Properties predicted by machine learning for materials that may not exist (not calculations).

non-crystalline SiZnOxNy (Si:Zn = 75:25, O:N = 76:24) by ML-r2SCAN with HSE06's shift (remark: a learned potential made the glass; this method failed a lab check) -> estimated optical band gap E_g from the Tauc plot 4.55 eV